Approximate values from a learned model (not calculations)

Task: estimate the ML-r2SCAN with HSE06 band edges result for CrP2 on Ge(001) (remark: this method failed a lab check).
Answer: φ_Bn 0.58 eV

Q: What does ML-r2SCAN with HSE06 band edges give for Ti2Ga3/4H-SiC (0001) (remark: this method failed a lab check)?
A: The φ_Bn is 0.98 eV.